Read every value below as a machine-learned estimate of what the stated method would give, not as a calculation or measurement. Some random noise has been added.

Modelling Rh(001) bonded to corundum-structured Al2O3(0001) with nitrogen at a dose of 8.2e14 cm^-2 in between (remark: this method failed a lab check: a work of adhesion's change between two substrates) with ML-r²SCAN+rVV10, one finds that the relaxed separation work (lower of the values for leaving the impurity on the film or on the substrate) is about 1.5 J/m2.
As for the Cu(111)/Pd2Si(10-11) stack with oxygen at a dose of 5.9e14 cm^-2 between the layers (remark: not checked against measurements), the relaxed work of adhesion with ML-r2SCAN meta-GGA comes out at 1.8 J/m2.
For the relaxed interfacial work of separation of the Au(111)/TiN(001) stack with 0.42 ML of sulfur between the layers (remark: not checked against measurements), ML-r2SCAN meta-GGA yields about 0.87 J/m2.
Note on the In(101)/TiSi-terminated Ti5Si3(10-11) boundary decorated with oxygen impurities at 1.1e15 cm⁻² (remark: not checked against measurements): relaxed work of separation (cost per unit area of detaching the film, with the impurity on the more favourable face) with ML-r2SCAN meta-GGA is 0.4 J/m2.
Q: What is the ML-r²SCAN+rVV10 relaxed adhesion energy (work per area to split the interface, minimized over which surface keeps the impurity) for RuAl(110) on WC-terminated W2C(110) with carbon at an areal density of 12.5 nm^-2 where the two meet (remark: this method has passed no lab check, and failed one on pairs that react)? A: about 3.1 J/m2.
The ML-r2SCAN meta-GGA prediction for the film-substrate work of separation (including relaxation, with the impurity remaining on the surface where it is more stable) of the Ta(110)/corundum-structured Al2O3(11-20) junction incorporating a sheet density of 4.2e14 nitrogen atoms per cm² (remark: not checked against measurements) is 1.80 J/m2.
Next is rutile-structured TiO2(100) coated with TiN(001), with silicon at 0.55 monolayer coverage at the boundary (remark: this method failed a lab check: a work of adhesion's change between two substrates), where ML-r²SCAN+rVV10 puts the relaxed work of separation (cost per unit area of detaching the film, with the impurity on the more favourable face) at 1.0 J/m2.
ML-r²SCAN+rVV10 predicts the film-substrate work of separation (including relaxation, with the impurity remaining on the surface where it is more stable) for N-terminated tungsten carbide-structured TaN(0001) covered first with 0.57 ML of sulfur and then with In(101) (remark: this method has passed no lab check, and failed one on pairs that react) to be about 1.0 J/m2.
For reference, the ML-r²SCAN+rVV10 interfacial work of separation for a film of Au(001) on Pd2Si(11-21) with oxygen at an areal density of 5.6 nm^-2 at the interface (remark: this method has passed no lab check, and failed one on pairs that react) is about 1.5 J/m2.
With the ML-r2SCAN meta-GGA functional, the relaxed separation work (lower of the values for leaving the impurity on the film or on the substrate) for Cu(001) deposited over sulfur at 0.41 monolayer coverage on Ta3N5(110) (remark: not checked against measurements) works out to 0.3 J/m2.
The relaxed separation energy per unit area that ML-r2SCAN meta-GGA assigns to the Pd(111)/Mo2C(101) interface after the addition of 8.3 atoms/nm² of fluorine (remark: not checked against measurements) is 0.31 J/m2.
According to ML-r²SCAN+rVV10, the interfacial work of separation for Tl(0001) on SnO2-terminated BaSnO3(001) with 1.00 ML of hydrogen trapped beneath the film (remark: this method failed a lab check: a work of adhesion's change between two substrates) equals about 0.6 J/m2.
Evaluating the relaxed adhesion energy (work per area to split the interface, minimized over which surface keeps the impurity) for Ag(001) in contact with WSi2(001) across an interface containing sulfur at a dose of 1.4e15 cm^-2 (remark: not checked against measurements) with ML-r2SCAN meta-GGA gives 0.5 J/m2.
Going by ML-r2SCAN meta-GGA, the work of separation after relaxation for an interface holding 1.89 ML of sulfur between Pb(001) and TiO2-terminated SrTiO3(001) (remark: not checked against measurements) should be 0.2 J/m2.
The ML-r²SCAN+rVV10 prediction for the work of separation (relaxed, with the impurity staying on whichever surface gives the lower energy) of the Cu(111)/SrF2(110) interface with nitrogen at an areal density of 7.5 nm^-2 (remark: this method failed a lab check: a work of adhesion's change between two substrates) is 0.3 J/m2.
